# Learned estimates of DFT results for known or invented materials (not first-principles results)

1. In$_{x}$Ga$_{1-x}$As (x = 0.4375)/Al$_{0.0625}$Ga$_{0.9375}$As$_{0.5625}$P$_{0.4375}$ heterostructure grown on GaAs(001): ML-HSE06 with spin–orbit coupling (remark: this method failed a lab check) conduction band lineup (Al$_{0.0625}$Ga$_{0.9375}$As$_{0.5625}$P$_{0.4375}$ measured from In$_{0.4375}$Ga$_{0.5625}$As) 0.60 eV
2. In0.6875Ga0.3125As/In0.1875Ga0.8125As0.25Sb0.75 on InAs(001): ML-HSE06 with spin–orbit coupling (remark: this method failed a lab check) conduction band lineup (In$_{0.1875}$Ga$_{0.8125}$As$_{0.25}$Sb$_{0.75}$ measured from In$_{0.6875}$Ga$_{0.3125}$As) 0.55 eV
3. In$_{0.625}$Al$_{0.1875}$Ga$_{0.1875}$P/Al$_{0.25}$Ga$_{0.75}$As$_{0.5625}$Sb$_{0.4375}$ heterostructure grown on In$_{0.625}$Ga$_{0.375}$P(110): ML-HSE06 with spin–orbit coupling (remark: this method failed a lab check) conduction band lineup (Al$_{0.25}$Ga$_{0.75}$As$_{0.5625}$Sb$_{0.4375}$ measured from In$_{0.625}$Al$_{0.1875}$Ga$_{0.1875}$P) 0.06 eV
4. In$_{0.8125}$Al$_{0.1875}$As$_{0.6875}$P$_{0.3125}$/CdS$_{1-x}$Se$_{x}$ (x = 0.3125) heterostructure grown on In$_{0.5625}$Ga$_{0.4375}$As(001): ML-HSE06 with spin–orbit coupling (remark: this method failed a lab check) conduction band lineup (CdS$_{0.6875}$Se$_{0.3125}$ measured from In$_{0.8125}$Al$_{0.1875}$As$_{0.6875}$P$_{0.3125}$) -0.22 eV
5. Hg$_{0.4375}$Zn$_{0.5625}$S$_{0.625}$Se$_{0.0625}$Te$_{0.3125}$/InAs$_{1-x}$P$_{x}$ (x = 0.6875) heterostructure grown on InP(110): ML-HSE06 with spin–orbit coupling (remark: this method failed a lab check) conduction band lineup (InAs$_{0.3125}$P$_{0.6875}$ measured from Hg$_{0.4375}$Zn$_{0.5625}$S$_{0.625}$Se$_{0.0625}$Te$_{0.3125}$) 0.23 eV
6. In$_{x}$Ga$_{1-x}$Sb (x = 0.5)/In$_{0.5625}$Al$_{0.125}$Ga$_{0.3125}$As heterostructure grown on GaSb(110): ML-HSE06 with spin–orbit coupling (remark: this method failed a lab check) conduction band lineup (In$_{0.5625}$Al$_{0.125}$Ga$_{0.3125}$As measured from In$_{0.5}$Ga$_{0.5}$Sb) -0.82 eV
7. AlAs/Si0.9375Sn0.0625 on In0.125Ga0.875As(110): ML-HSE06 with spin–orbit coupling (remark: this method failed a lab check) conduction band lineup (Si$_{0.9375}$Sn$_{0.0625}$ measured from AlAs) -0.44 eV
8. Sn/Si$_{1-x}$Ge$_{x}$ (x = 0.96875) heterostructure grown on Si(110): ML-HSE06 with spin–orbit coupling (remark: this method failed a lab check) conduction band lineup (Si$_{0.03125}$Ge$_{0.96875}$ measured from Sn) 0.35 eV
9. GaAs/In$_{0.125}$Ga$_{0.875}$As$_{0.5}$P$_{0.5}$ heterostructure grown on InP(001): ML-HSE06 with spin–orbit coupling (remark: this method failed a lab check) conduction band lineup (In$_{0.125}$Ga$_{0.875}$As$_{0.5}$P$_{0.5}$ measured from GaAs) 0.17 eV
10. AlAs$_{1-x}$Sb$_{x}$ (x = 0.9375)/In$_{0.375}$Al$_{0.625}$As$_{0.8125}$Sb$_{0.1875}$ heterostructure grown on GaSb(001): ML-HSE06 with spin–orbit coupling (remark: this method failed a lab check) conduction band lineup (In$_{0.375}$Al$_{0.625}$As$_{0.8125}$Sb$_{0.1875}$ measured from AlAs$_{0.0625}$Sb$_{0.9375}$) -0.64 eV
11. Zn$_{x}$Cd$_{1-x}$Se (x = 0.25)/InP heterostructure grown on ZnTe(001): ML-HSE06 with spin–orbit coupling (remark: this method failed a lab check) conduction band lineup (InP measured from Zn$_{0.25}$Cd$_{0.75}$Se) 0.09 eV
12. GaAs$_{1-x}$P$_{x}$ (x = 0.1875)/Al$_{x}$Ga$_{1-x}$P (x = 0.6875) heterostructure grown on GaAs$_{0.625}$P$_{0.375}$(110): ML-HSE06 with spin–orbit coupling (remark: this method failed a lab check) conduction band lineup (Al$_{0.6875}$Ga$_{0.3125}$P measured from GaAs$_{0.8125}$P$_{0.1875}$) -0.26 eV
13. GaN/Mg$_{0.25}$Cd$_{0.125}$Zn$_{0.625}$O heterostructure grown on ZnO(0001): ML-HSE06 with spin–orbit coupling (remark: this method failed a lab check) conduction band lineup (Mg$_{0.25}$Cd$_{0.125}$Zn$_{0.625}$O measured from GaN) -0.31 eV
14. In$_{0.125}$Ga$_{0.875}$As$_{0.1875}$Sb$_{0.8125}$/In$_{x}$Ga$_{1-x}$Sb (x = 0.4375) heterostructure grown on In$_{0.25}$Al$_{0.75}$Sb(001): ML-HSE06 with spin–orbit coupling (remark: this method failed a lab check) conduction band lineup (In$_{0.4375}$Ga$_{0.5625}$Sb measured from In$_{0.125}$Ga$_{0.875}$As$_{0.1875}$Sb$_{0.8125}$) 0.20 eV
15. Si$_{1-x}$Ge$_{x}$ (x = 0.6875)/In$_{0.3125}$Al$_{0.25}$Ga$_{0.4375}$P heterostructure grown on InP(001): ML-HSE06 with spin–orbit coupling (remark: this method failed a lab check) conduction band lineup (In$_{0.3125}$Al$_{0.25}$Ga$_{0.4375}$P measured from Si$_{0.3125}$Ge$_{0.6875}$) 0.43 eV
16. In$_{0.125}$Al$_{0.6875}$Ga$_{0.1875}$N/Al$_{x}$Ga$_{1-x}$N (x = 0.4375) heterostructure grown on AlN(0001): ML-HSE06 with spin–orbit coupling (remark: this method failed a lab check) conduction band lineup (Al$_{0.4375}$Ga$_{0.5625}$N measured from In$_{0.125}$Al$_{0.6875}$Ga$_{0.1875}$N) 0.20 eV
17. In$_{0.3125}$Al$_{0.6875}$As$_{0.875}$Sb$_{0.125}$/InAs$_{1-x}$P$_{x}$ (x = 0.5) heterostructure grown on GaAs(001): ML-HSE06 with spin–orbit coupling (remark: this method failed a lab check) conduction band lineup (InAs$_{0.5}$P$_{0.5}$ measured from In$_{0.3125}$Al$_{0.6875}$As$_{0.875}$Sb$_{0.125}$) -0.61 eV
18. In0.75Ga0.25As/Al0.8125Ga0.1875As0.4375Sb0.5625 on InP(001): ML-HSE06 with spin–orbit coupling (remark: this method failed a lab check) conduction band lineup (Al$_{0.8125}$Ga$_{0.1875}$As$_{0.4375}$Sb$_{0.5625}$ measured from In$_{0.75}$Ga$_{0.25}$As) 1.10 eV
19. Hg$_{x}$Mg$_{1-x}$Te (x = 0.125)/MgTe heterostructure grown on CdTe(001): ML-HSE06 with spin–orbit coupling (remark: this method failed a lab check) conduction band lineup (MgTe measured from Hg$_{0.125}$Mg$_{0.875}$Te) 0.43 eV
20. In$_{x}$Al$_{1-x}$Sb (x = 0.1875)/GaAs$_{1-x}$Sb$_{x}$ (x = 0.6875) heterostructure grown on In$_{0.375}$Al$_{0.625}$As(001): ML-HSE06 with spin–orbit coupling (remark: this method failed a lab check) conduction band lineup (GaAs$_{0.3125}$Sb$_{0.6875}$ measured from In$_{0.1875}$Al$_{0.8125}$Sb) -0.06 eV
21. Cd$_{x}$Mg$_{1-x}$Te (x = 0.75)/Hg$_{x}$Cd$_{1-x}$Te (x = 0.5) heterostructure grown on In$_{0.875}$Al$_{0.125}$Sb(001): ML-HSE06 with spin–orbit coupling (remark: this method failed a lab check) conduction band lineup (Hg$_{0.5}$Cd$_{0.5}$Te measured from Cd$_{0.75}$Mg$_{0.25}$Te) -0.83 eV
22. Al$_{0.5}$Ga$_{0.5}$As$_{0.3125}$Sb$_{0.6875}$/In$_{0.625}$Al$_{0.375}$As$_{0.9375}$P$_{0.0625}$ heterostructure grown on InP(110): ML-HSE06 with spin–orbit coupling (remark: this method failed a lab check) conduction band lineup (In$_{0.625}$Al$_{0.375}$As$_{0.9375}$P$_{0.0625}$ measured from Al$_{0.5}$Ga$_{0.5}$As$_{0.3125}$Sb$_{0.6875}$) -0.52 eV
23. In$_{x}$Ga$_{1-x}$As (x = 0.5)/In$_{0.4375}$Ga$_{0.5625}$As$_{0.6875}$Sb$_{0.3125}$ heterostructure grown on GaAs(001): ML-HSE06 with spin–orbit coupling (remark: this method failed a lab check) conduction band lineup (In$_{0.4375}$Ga$_{0.5625}$As$_{0.6875}$Sb$_{0.3125}$ measured from In$_{0.5}$Ga$_{0.5}$As) 0.16 eV
24. In$_{0.125}$Ga$_{0.875}$As$_{0.375}$Sb$_{0.625}$/Al$_{x}$Ga$_{1-x}$Sb (x = 0.125) heterostructure grown on InAs(001): ML-HSE06 with spin–orbit coupling (remark: this method failed a lab check) conduction band lineup (Al$_{0.125}$Ga$_{0.875}$Sb measured from In$_{0.125}$Ga$_{0.875}$As$_{0.375}$Sb$_{0.625}$) 0.50 eV